Surrogate-model predictions

Q: What does surrogate HSE06 give for a Fe atom at an interstitial site beside Sn in place of one Si atom in silicon?
A: The charge-conserving binding energy for Sn_Si(0) + Fe_i(+1) → Sn_Si–Fe_i(+1) is 0.04 eV.

Q: What does estimated HSE06 give for a P atom occupying a N site beside As on the Ga site in wurtzite GaN?
A: The binding energy with the Fermi level at mid-gap is 0.43 eV.

Task: estimate the ML-estimated r2SCAN result for cobalt migration by the interstitial mechanism in GaAs [F-43m] (zinc-blende, charge +2).
Answer: hopping barrier for long-range diffusion 0.51 eV

Q: What does ML-estimated r2SCAN give for N on interstitial sites in charge state +2 in GeO2 [P42/mnm] (rutile)?
A: The energy barrier for diffusion (excluding formation) is 1.19 eV.